Properties predicted by machine learning for materials that may not exist.

1. cubic Y2Ti2O7(100) on top of CdSb-type ZnAs(001): ML-r2SCAN+rVV10 with HSE06 band edges valence band step from ZnAs to Y2Ti2O7 -3.28 eV
2. amorphous SiO2/HfO2 with an oxide layer of 75% V and 25% P: ML-r²SCAN (remark: a learned potential made the glass; this method failed a lab check; the HfO2 is largely crystalline) threshold voltage shift -0.303 V
3. cubic LiBr(100) on top of cubic CaF2(110): ML-r2SCAN+rVV10 with HSE06 band edges valence band step from CaF2 to LiBr 3.46 eV
4. Lu2Sc4WN8 in Cm, #8: ML-r²SCAN bulk elastic modulus 181 GPa
5. hexagonal BN(0001)/hcp Lu(0001) junction: ML-r2SCAN+rVV10 (remark: this method failed a lab check) work of interfacial separation 0.88 J m-2
6. ScCuAu in Pnma, #62: ML-r²SCAN (remark: without LO-TO splitting) highest optical phonon frequency at Γ 234 1/cm
7. HfCa(BO3)2 in P-1: ML-r²SCAN shear elastic modulus 60 GPa
8. Sc6TeO12 in R-3, #148: ML-r²SCAN ε(0) 18.3
9. K3Rb3Re2O10 in Pc: ML-r²SCAN r2SCAN-BTE orientationally averaged lattice thermal conductivity at 300 K in the isotopically pure limit 0.54 W/(m K)
10. 67.7SnO2-15.1HfO2-7.5Ga2O3-9.7TeO2 glass (mol%): ML-r2SCAN+rVV10 (remark: a learned potential made the glass) Young modulus 123 GPa
11. Mg2In3CrS8 in R-3m, #166, In monovacancy: ML-HSE (remark: further charges may be stable) (-1/0) charge transition level above the VBM 1.08 eV
12. Ce3V2Sn4Pb3O18 in C2/c, #15: ML-r2SCAN+U me* 16.7 mₑ
13. K2Rb6AuTl6In5 in P1, #1: ML-r2SCAN+rVV10 shear elastic modulus 7.1 GPa
14. Cs2HfBi2O6 in R-3m, #166, (01-18) surface: ML-r2SCAN+rVV10 E_vac − E_VBM 4.25 eV
15. Zr2Pd deposited on 6H-SiC(0001): ML-r²SCAN γ_int 1.03 J m-2
16. bilayer SnBr2: ML-r2SCAN+rVV10 (remark: this method failed a lab check) interlayer separation energy 0.208 J m-2
17. HfZr2Se4S2 in P1, #1: ML-r2SCAN+rVV10 direction-averaged coefficient of linear thermal expansion (CLTE) at 300 K 11.5 10⁻⁶/K
18. Zr5NO2 in Immm, #71, (103) surface: ML-r²SCAN surface formation energy 1.56 J m-2
19. CaYLuBeO5 in R-3m, #166, temperature: 300: ML-r²SCAN r2SCAN-BTE orientationally averaged lattice thermal conductivity at 300 K in the isotopically pure limit 4.5 W/(m K)
20. YSc(AsO4)2 in P-3m1, (0001) surface, from the bulk band edges: ML-HSE E_vac − E_VBM 7.04 eV
21. junction between GaAs and Al0.25Ga0.75As0.5625Sb0.4375, strained to GaAs (110): ML-HSE06 + spin-orbit coupling (remark: this method failed a lab check) valence band step from Al0.25Ga0.75As0.5625Sb0.4375 to GaAs -0.51 eV
22. Sn(100) coating on Hf-terminated SrHfO3(101) (orthorhombic perovskite type): ML-r2SCAN+rVV10 with HSE06 band edges electron Schottky barrier 2.40 eV
23. amorphous Al51Si33Ba16 oxide: ML-r²SCAN (remark: a learned potential made the glass) zero-frequency dielectric constant 7.6
24. Nb3VSe8 in R3m: ML-r2SCAN+rVV10 plasma frequency 1.36 eV